Surrogate-model predictions

Task: estimate the estimated HSE06 result for In replacing Hf neighboring Re replacing Hf in monoclinic HfO2.
Answer: binding energy for In(Hf)⁻¹ + Re(Hf)⁺² -> (In(Hf)–Re(Hf))⁺¹ (positive = bound) 0.56 eV

Task: estimate the ML-estimated HSE06 result for B replacing Si neighboring Se replacing C in 4H-SiC.
Answer: binding energy for B(Si)⁻¹ + Se(C)⁺¹ -> (B(Si)–Se(C))⁰ (positive = bound) 1.72 eV

Task: estimate the surrogate r²SCAN result for Ni(i) migration in Si (q=+1).
Answer: migration barrier 0.18 eV

Q: What does ML-estimated HSE06 give for interstitial Co next to interstitial O in monoclinic ZrO2 [P21/c] (remark: shallow levels aren't counted)?
A: The E(−3/−2) - E_VBM is 5.1 eV.

Task: estimate the ML-predicted HSE06 result for Ge on Al's site next to Zr on Al's site in theta-Al2O3 [C2/m].
Answer: binding energy for p-type limit, EF = Ev (positive = bound) -0.48 eV